Estimated by a model fitted to DFT

1. MgO (001)/Cd (0001) interface: estimated r2SCAN+rVV10 (remark: this method failed a lab check: a work of adhesion's change between two substrates) W_sep 0.45 J/m²
2. P63/mmc Mg(10-11) on R-3m BaSiF6(11-20): estimated r2SCAN+rVV10 (remark: this method failed a lab check: work of separation) W_sep 0.46 J/m²
3. rhombohedral RbLaS2 (0001) covered by trigonal SrGeTeO6 (11-22): estimated r2SCAN+rVV10 W_sep 0.34 J/m²
4. Nb2O5 (100)/Ba (110) interface: estimated r2SCAN+rVV10 (remark: this method failed a lab check: a work of adhesion's change between two substrates) W_sep 1.7 J/m²
5. Pm-3m RbMnF3(100) on P63/mmc AgAlO2(10-10): estimated r2SCAN+rVV10 W_sep 0.72 J/m²
6. tetragonal Ba2CaWO6 (101) covered by hexagonal Hf (0001): estimated r2SCAN+rVV10 (remark: this method failed a lab check: work of separation) W_sep 1.62 J/m²
7. tetragonal Ba4Sb2O (001) covered by tetragonal Zr2Ni (101): estimated r2SCAN+rVV10 (remark: this method failed a lab check: work of separation) W_sep 1.36 J/m²
8. Pm-3n Nb3Sn(100) on Pm-3m NbIr3(110): estimated r2SCAN+rVV10 W_sep 5.54 J/m²
9. tetragonal Nd2O2Te (103) covered by hexagonal Mg (10-10): estimated r2SCAN+rVV10 (remark: this method failed a lab check: work of separation) W_sep 0.78 J/m²
10. cubic Sc4C3 (110) covered by cubic HfO2 (110): estimated r2SCAN+rVV10 W_sep 3.62 J/m²
11. rhombohedral HgIn (11-20) covered by C15 MgCu2 (111): estimated r2SCAN+rVV10 W_sep 2.03 J/m²
12. C2/m CoGe(110) on P4/mmm FePt(101): estimated r2SCAN+rVV10 W_sep 3.25 J/m²